Formula & Method & Remark & Reversible work per unit area to separate the interface into two free surfaces [J m⁻²] \\
\hline
In (101) on top of LaOCl (001) (matlockite type) & ML-r²SCAN+rVV10 & this method failed a lab check & 0.28 \\
Cu (111) on top of CeO2 (110) (fluorite type) & ML-r²SCAN+rVV10 & this method failed a lab check & 1.22 \\
In(101) on YF3(111) (β-YF3 structure) & ML-r²SCAN+rVV10 & this method failed a lab check & 0.36 \\
Rh (001) on top of Al-terminated Nb2AlC (0001) (211 MAX type) & ML-r²SCAN+rVV10 & this method failed a lab check & 5.45 \\
Cu (111) on top of MoB2 (10−14) (rhombohedral MoB2 type) & ML-r²SCAN+rVV10 & this method failed a lab check & 3.24 \\
Cd (0001) on top of GeO2 (100) (rutile structure) & ML-r²SCAN+rVV10 & this method failed a lab check & 0.50 \\
Sn (100) on top of La-terminated La2SiO5 (010) (X1 oxyorthosilicate type) & ML-r²SCAN+rVV10 & this method failed a lab check & 0.60 \\
Ir (001) on top of ZrN (001) (rock salt type) & ML-r²SCAN+rVV10 & this method failed a lab check & 4.26 \\
Zn (0001) on top of YTaO4 (010) (M′-fergusonite type) & ML-r²SCAN+rVV10 & this method failed a lab check & 0.42 \\
Cu(001) on NaF(001) (rock salt structure) & ML-r²SCAN+rVV10 & this method failed a lab check & 0.38 \\
Au(111) on NiGe(111) (MnP structure) & ML-r²SCAN+rVV10 & this method failed a lab check & 2.13 \\
Bi (0001) on top of MoB (110) (α-MoB type) & ML-r²SCAN+rVV10 & this method failed a lab check & 1.15 \\
Al (111) on top of TiC (001) (rock salt type) & ML-r²SCAN+rVV10 & this method failed a lab check & 2.14 \\
Os (0001) on top of Al-terminated V2AlC (0001) (211 MAX type) & ML-r²SCAN+rVV10 & this method failed a lab check & 4.85 \\
AgMg (110) on top of Ta-terminated TaN (10−12) (tungsten carbide structure) & ML-r²SCAN+rVV10 & this method failed a lab check & 2.69 \\
Rh (111) on top of Li2O (110) (antifluorite type) & ML-r²SCAN+rVV10 & this method failed a lab check & 1.29 \\
K (110) on top of Ga2O3 (01−12) (corundum structure) & ML-r²SCAN+rVV10 & this method failed a lab check & 1.07 \\
Na(110) on LiCl(001) (rock salt structure) & ML-r²SCAN+rVV10 & this method failed a lab check & 0.19 \\
Zn (0001) on top of OsB2 (210) (ruthenium diboride type) & ML-r²SCAN+rVV10 & this method failed a lab check & 2.02 \\
Pb (111) on top of TaC (001) (rock salt type) & ML-r²SCAN+rVV10 & this method failed a lab check & 1.03 \\
RuAl (110) on top of SrMoO4 (112) (scheelite type) & ML-r²SCAN+rVV10 & this method failed a lab check & 0.89 \\
Co (0001) on top of MgCO3 (10−14) (calcite type) & ML-r²SCAN+rVV10 & this method failed a lab check & 0.58 \\
K (110) on top of PbF2 (111) (fluorite type) & ML-r²SCAN+rVV10 & this method failed a lab check & 0.55 \\
Os (0001) on top of NbC (001) (rock salt type) & ML-r²SCAN+rVV10 & this method failed a lab check & 3.68 \\
CuZn (110) on top of Si-terminated V3Si (111) (A15 type) & ML-r²SCAN+rVV10 & this method failed a lab check & 3.15 \\
Na (110) on top of LaPO4 (001) (monazite type) & ML-r²SCAN+rVV10 & this method failed a lab check & 0.53 \\
CuZn(110) on Ti2N(111) (anti-rutile structure) & ML-r²SCAN+rVV10 & this method failed a lab check & 2.53 \\
Re (0001) on top of V-terminated V3Si (111) (A15 type) & ML-r²SCAN+rVV10 & this method failed a lab check & 4.77 \\
Na(110) on PbF2(111) (fluorite structure) & ML-r²SCAN+rVV10 & this method failed a lab check & 0.60 \\
NiAl (110) on top of LiTaO3 (10−10) (lithium niobate type) & ML-r²SCAN+rVV10 & this method failed a lab check & 1.04 \\
Pd (111) on top of ZrN (110) (rock salt type) & ML-r²SCAN+rVV10 & this method failed a lab check & 3.86 \\
Tl (0001) on top of WO3 (−101) (monoclinic tungsten trioxide type) & ML-r²SCAN+rVV10 & this method failed a lab check & 0.63 \\